Surrogate-model predictions

1. diamond cubic silicon, complex of a silicon self-interstitial and silver at a substitutional site (Si_i–Ag_Si): estimated HSE06 association energy (energy cost of separating the pair) for Ag_Si (q = -1) + Si_i (q = 0) -> (Ag_Si–Si_i) (q = -1) 2.84 eV
2. quartz (silica) (P3_221, trigonal), complex of a substitutional scandium impurity at the silicon site and a substitutional niobium impurity at the silicon site (ScSi–NbSi): ML-predicted HSE06 association energy (energy cost of separating the pair) for Fermi energy at the conduction band edge -0.48 eV
3. cubic gallium arsenide, complex of interstitial nickel and a substitutional calcium impurity at the gallium site (Ni_i–Ca_Ga): estimated HSE06 association energy (energy cost of separating the pair) for Ca_Ga (q = -1) + Ni_i (q = +2) -> (Ca_Ga–Ni_i) (q = +1) 0.84 eV
4. β-gallium(III) oxide (C2/m, monoclinic), complex of an oxygen self-interstitial and interstitial copper (O_i–Cu_i): ML-predicted HSE06 association energy (energy cost of separating the pair) for Fermi energy at the conduction band edge 1.42 eV
5. zinc-blende ZnSe (F-43m, cubic), complex of a zinc vacancy and a substitutional aluminum impurity at the zinc site (VZn–AlZn): ML-predicted HSE06 association energy (energy cost of separating the pair) for Al_Zn (q = +1) + V_Zn (q = 0) -> (Al_Zn–V_Zn) (q = +1) 0.3 eV
6. α-Al2O3 (R-3c), Li on Al's site next to Mn on Al's site: surrogate HSE06 association energy (energy cost of separating the pair) for neutral defects 2.55 eV
7. 4H-SiC (P63mc), W on Si's site next to interstitial Li: surrogate HSE06 association energy (energy cost of separating the pair) for W_Si (q = -1) + Li_i (q = +1) + e⁻ -> (W_Si–Li_i) (q = -1) 1.41 eV
8. zinc-blende gallium phosphide, phosphorus divacancy (VP–VP): surrogate HSE06 association energy (energy cost of separating the pair) for V_P (q = -1) + V_P (q = -1) -> (V_P–V_P) (q = -2) 0.69 eV
9. diamond-cubic germanium (Fd-3m, cubic), complex of interstitial manganese and interstitial chromium (Mn_i–Cr_i): ML-predicted HSE06 association energy (energy cost of separating the pair) for Fermi energy at mid-gap 0.74 eV
10. ceria (cerium dioxide), complex of a substitutional lithium impurity at the cerium site and a substitutional carbon impurity at the cerium site (LiCe–CCe): estimated HSE06 association energy (energy cost of separating the pair) for C_Ce (q = 0) + Li_Ce (q = -1) -> (C_Ce–Li_Ce) (q = -1) 1.18 eV
11. HfZrO4 (Pc), Fe on Hf's site next to Si on O's site, an ordered alloy: ML-predicted HSE06 association energy (energy cost of separating the pair) for Fe_Hf (q = -1) + Si_O (q = +5) -> (Fe_Hf–Si_O) (q = +4) 3.47 eV
12. wurtzite gallium nitride (P6_3mc, hexagonal), complex of a substitutional antimony impurity at the gallium site and a substitutional indium impurity at the gallium site (SbGa–InGa): estimated HSE06 association energy (energy cost of separating the pair) for In_Ga (q = 0) + Sb_Ga (q = +2) -> (In_Ga–Sb_Ga) (q = +2) -0.01 eV
13. m-hafnia, complex of interstitial nickel and a substitutional titanium impurity at the hafnium site (Ni_i–Ti_Hf): ML-estimated HSE06 association energy (energy cost of separating the pair) for Fermi level at the host's own trapped hole's level 0.23 eV
14. zinc-blende InP (F-43m), Ga on P's site next to Si on P's site: surrogate HSE06 association energy (energy cost of separating the pair) for Fermi energy at the conduction band edge -0.38 eV
15. 2H-molybdenum disulphide (P6_3/mmc, hexagonal), complex of a substitutional lithium impurity at the molybdenum site and a substitutional lanthanum impurity at the molybdenum site (LiMo–LaMo): surrogate HSE06 association energy (energy cost of separating the pair) for La_Mo (q = -1) + Li_Mo (q = -2) -> (La_Mo–Li_Mo) (q = -3) 0.3 eV
16. c-boron nitride, complex of a substitutional zirconium impurity at the boron site and a substitutional carbon impurity at the boron site (ZrB–CB): surrogate HSE06 association energy (energy cost of separating the pair) for C_B (q = +1) + Zr_B (q = +1) -> (C_B–Zr_B) (q = +2) -0.38 eV